compound	functional	remark	gate electrode EWF [eV]
crystalline Sr3CdN4 on amorphous HfO2	ML-r2SCAN	a learned potential made the glass; this method failed a lab check	3.58
BeZn/amorphous HfO2 stack	ML-r2SCAN	a learned potential made the glass; this method failed a lab check	3.51
crystalline Hf3YN4/amorphous HfO2 stack, with 7 O/nm² at the interface	ML-r2SCAN	a learned potential made the glass; this method failed a lab check	4.17
Ti3In/amorphous HfO2 stack	ML-r2SCAN	a learned potential made the glass; this method failed a lab check	3.61
crystalline TiMg/amorphous ZrO2 stack	ML-r2SCAN	a learned potential made the glass; this method failed a lab check	3.56
SrPt/amorphous Al2O3 stack, with 2 O/nm² at the interface	ML-r2SCAN	a learned potential made the glass; this method failed a lab check	3.52
largely disordered BaZr on amorphous ZrO2	ML-r2SCAN	a learned potential made the glass; this method failed a lab check	3.51
Ir3Lu/amorphous Al2O3 stack, with 7 O/nm² at the interface	ML-r2SCAN	a learned potential made the glass; this method failed a lab check	4.90
IrZn/amorphous ZrO2 stack	ML-r2SCAN	a learned potential made the glass; this method failed a lab check	4.08
Nb3Pt/amorphous ZrO2 stack	ML-r2SCAN	a learned potential made the glass; this method failed a lab check	3.98
FeMn3 on amorphous Al2O3	ML-r2SCAN	a learned potential made the glass; this method failed a lab check	4.28
Ru/amorphous HfSiO4 stack, with 4.5 O/nm² at the interface	ML-r2SCAN	a learned potential made the glass; this method failed a lab check	5.31
Tc3Si/amorphous HfO2 stack	ML-r2SCAN	a learned potential made the glass; this method failed a lab check	4.12
IrRe/amorphous SiO2 stack	ML-r2SCAN	a learned potential made the glass; this method failed a lab check	4.63
BaW on amorphous Al2O3	ML-r2SCAN	a learned potential made the glass; this method failed a lab check	3.27
ZnAu/amorphous SiO2 stack	ML-r2SCAN	a learned potential made the glass; this method failed a lab check	4.20
largely disordered Al3Ru/amorphous ZrO2 stack, with 7 O/nm² at the interface	ML-r2SCAN	a learned potential made the glass; this method failed a lab check	3.58
SnZr/amorphous Al2O3 stack	ML-r2SCAN	a learned potential made the glass; this method failed a lab check	3.98
BiRe/amorphous SiO2 stack	ML-r2SCAN	a learned potential made the glass; this method failed a lab check	3.93
crystalline RuW/amorphous Al2O3 stack	ML-r2SCAN	a learned potential made the glass; this method failed a lab check	4.51
crystalline Al3NbN4 on amorphous ZrO2 with 2 O/nm² between them	ML-r2SCAN	a learned potential made the glass; this method failed a lab check	3.63
Fe3Cd/amorphous Al2O3 stack	ML-r2SCAN	a learned potential made the glass; this method failed a lab check	4.02
AgMo/amorphous HfO2 stack, with 7 O/nm² at the interface	ML-r2SCAN	a learned potential made the glass; this method failed a lab check	4.91
crystalline NbZr on amorphous HfSiO4 with 2 O/nm² between them	ML-r2SCAN	a learned potential made the glass; this method failed a lab check	3.96